At the ML-r²SCAN level, Y2ZnSi3 [Imm2] shows a volume-normalized absorption cross section of a small nanosphere in water (700–1350 nm) of 4.96 μm²/μm³.

According to ML-r²SCAN, intermetallic TaAl3Ga7Au3 [Cmmm] has a volume-normalized absorption cross section of a small nanosphere in water (700–1350 nm) of 3.34 μm²/μm³.